Compound & Space group & Case & Theory & Remark & Result \\
\hline
TiAg₂SrS₄ & P3 & - & ML-r2SCAN+rVV10 & - & ΔH_f -1.20 eV/atom \\
GeS₂ & P2₁/c & Bi_Ge, at the allowed chemical potentials that minimize its formation energy & ML-r2SCAN+rVV10 with HSE06 band edges & further charges may be stable & defect formation energy with E_F halfway between the VBM and CBM 1.53 eV \\
TiIr/ZnO(0001̄) contact & - & - & ML-r2SCAN & - & interfacial energy γ -2.90 J m⁻² \\
GaP₁₋ₓSbₓ (x = 0.625)/Al₀.₈₁₂₅Ga₀.₁₈₇₅As₀.₁₈₇₅P₀.₈₁₂₅ interface, pseudomorphic on GaAs(001) & - & - & ML-HSE06 + spin-orbit coupling & this method failed a lab check & valence band offset (GaP₀.₃₇₅Sb₀.₆₂₅ relative to Al₀.₈₁₂₅Ga₀.₁₈₇₅As₀.₁₈₇₅P₀.₈₁₂₅) 1.39 eV \\
Sr4Nb2O9 & P21/c & interstitial O, in the growth that favours it most & ML-r2SCAN with HSE06 band edges & further charges may be stable & defect formation energy with E_F halfway between the VBM and CBM 1.35 eV \\
CuPdLi₂H₆ & Fm3̄m & - & ML-PBEsol & - & elastic shear modulus 41.4 GPa \\
Al₄Cu₄Nb₅ & I4/m & one copper and one aluminum atom with their lattice sites swapped, charge: 0 & ML-r2SCAN & - & formation energy of a pair of neighbouring anti-site defects 0.77 eV \\
SrPtSiO5 & Pbam & neutral O vacancy, O-rich & ML-r2SCAN & - & E_form 2.35 eV \\
CuY₆Br₁₀ & P1̄ & - & ML-r2SCAN+rVV10 & - & ΔH_f -1.77 eV/atom \\
CoGa3 on Si(111), with segregated Te & - & - & ML-r2SCAN & - & interfacial energy γ 0.82 J m⁻² \\
amorphous As35Al18Sn20Se27 & - & - & ML-r2SCAN+rVV10 & a learned potential made the glass & formation energy per atom (E_form) -0.37 eV/atom \\
Ag₂SiS₃ & Cc & - & ML-r2SCAN & - & electronic part of the relative permittivity at the r²SCAN level 6.21 \\